Surrogate-model predictions

When the Sr_{W}–Al_{W} pair in 2H-tungsten diselenide (P6₃/mmc) is calculated with estimated DFT-HSE06, the association energy (isolated defects minus complex) for neutral defects is 1.56 eV. We ran ML-predicted DFT-HSE06 on the Hᵢ–Hf_{Sr} pair in tetragonal strontium titanate and found that its association energy (isolated defects minus complex) for EF at midgap is 0.17 eV. When Se migration by the vacancy mechanism in Al2O3 (C2/m) (θ-phase, on O's site, paired with a vacancy of O, charge 0) is calculated with estimated DFT-HSE06, the migration barrier is 4.33 eV. When F on N's site next to Sc on B's site in h-BN (P63/mmc) is calculated with ML-DFT-HSE06, the association energy (isolated defects minus complex) for (F_{N}–Sc_{B})• formed from F_{N}• + Sc_{B}× is 2.56 eV. We ran ML-estimated DFT-HSE06 on the Li_{Zr}–La_{Zr} pair in zirconium silicate (ZrSiO₄) (I4₁/amd) (remark: shallow levels aren't counted) and found that its (0/+) charge transition level above the VBM is 0.46 eV. We ran ML-predicted DFT-HSE06 on the Niᵢ–V_{N} pair in wurtzite gallium nitride (P6₃mc) and found that its association energy (isolated defects minus complex) for (V_{N}–Niᵢ)× formed from V_{N}× + Niᵢ× is 1.54 eV. When migration of the gold interstitial in rutile titanium dioxide (P4₂/mnm) (2+ charge state) is calculated with estimated DFT-r2SCAN, the migration barrier is 0.7 eV. When migration of the cobalt interstitial in 3C-silicon carbide (F4̄3m) (3+ charge state) is calculated with ML-predicted DFT-r2SCAN, the migration barrier is 3.27 eV. We ran ML-DFT-HSE06 on the Sn_{Si}–Ga_{O} pair in alpha-quartz silica (P3₂21) and found that its association energy (isolated defects minus complex) for (Ga_{O}–Sn_{Si})′′ formed from Ga_{O}′ + Sn_{Si}′ is -0.3 eV. When the Feᵢ–Ga_{C} pair in carbon (C) (Fd3̄m) is calculated with surrogate DFT-HSE06, the association energy (isolated defects minus complex) for (Ga_{C}–Feᵢ)• formed from Ga_{C}× + Feᵢ• is 2.84 eV. We ran surrogate DFT-r2SCAN on migration of the phosphorus interstitial in zinc-blende gallium arsenide (F4̄3m) (neutral charge state) and found that its migration barrier is 0.62 eV. We ran estimated DFT-r2SCAN on migration of the nitrogen interstitial in rutile tin dioxide (P4₂/mnm) (1- charge state) and found that its migration barrier is 1.43 eV.